Values estimated by a neural network for materials that may not exist (not first-principles results).

[ML-r2SCAN+rVV10] rhombohedral GeSb2Te4(0001) with a TaN(11-20) (P-62m) overlayer: potential step due to the interface dipole = 0.99 eV
[ML-r2SCAN+rVV10] monoclinic ZrSe3(001) with a cubic YNiBi(110) overlayer: potential step due to the interface dipole = -1.30 eV
[ML-r2SCAN+rVV10] rock-salt KF(100) with an orthorhombic ScSi(111) overlayer: potential step due to the interface dipole = 3.00 eV
[ML-r2SCAN+rVV10] cubic InP(110) with a tetragonal InGaP2(001) [zincblende (100)] overlayer: potential step due to the interface dipole = -0.26 eV
[ML-r2SCAN+rVV10] monoclinic HgCdO2(11-1) with a cubic CaS(100) overlayer: potential step due to the interface dipole = -0.12 eV
[ML-r2SCAN+rVV10] rhombohedral Ga2O3(0001) with a rhombohedral CsGeI3(11-20) overlayer, fit 2: potential step due to the interface dipole = -0.36 eV
[ML-r2SCAN+rVV10] orthorhombic Ba2ZnBi2(011) with a C15 ScNi2(111) overlayer: potential step due to the interface dipole = 1.22 eV
[ML-r2SCAN+rVV10] tetragonal ZrSe2(001) with a cubic NaCl(110) overlayer: potential step due to the interface dipole = -0.09 eV